Machine-learning estimates for materials that may not exist.

[ML-r2SCAN meta-GGA] ZnIrRuHf [F-43m]: plasma frequency = 5.14 eV